Compound	Theory	Result
cubic CdSe (110)/tetragonal CuGaSe2 (101) heterojunction, coincidence cell 2	ML-r2SCAN+rVV10 with HSE06 band edges	valence band discontinuity ΔEv (positive if higher in CdSe) -0.61 eV
cubic GaP (110)/cubic RuGe (110) heterojunction	ML-r2SCAN+rVV10 with HSE06 band edges	valence band discontinuity ΔEv (positive if higher in GaP) -0.79 eV
cubic NaCl (110)/cubic AgBr (100) heterojunction	ML-r2SCAN+rVV10 with HSE06 band edges	valence band discontinuity ΔEv (positive if higher in NaCl) -2.34 eV
cubic InSb (100)/tetragonal HfO2 (101) heterojunction	ML-r2SCAN+rVV10 with HSE06 band edges	valence band discontinuity ΔEv (positive if higher in InSb) 4.35 eV
cubic MgO (100)/tetragonal SrWO4 (101) heterojunction	ML-r2SCAN+rVV10 with HSE06 band edges	valence band discontinuity ΔEv (positive if higher in MgO) 1.23 eV
cubic Bi2Sn2O7 (110)/4H SiC (0001)A heterojunction, coincidence cell 2	ML-r2SCAN+rVV10 with HSE06 band edges	valence band discontinuity ΔEv (positive if higher in Bi2Sn2O7) -1.18 eV
P-421m BaS3(100) on P-3m1 CaZn2P2(0001)	ML-r2SCAN+rVV10 with HSE06 band edges	valence band discontinuity ΔEv (positive if higher in BaS3) -1.42 eV
orthorhombic Sr3GeO (100)/cubic AlAs (110) heterojunction	ML-r2SCAN+rVV10 with HSE06 band edges	valence band discontinuity ΔEv (positive if higher in Sr3GeO) 1.39 eV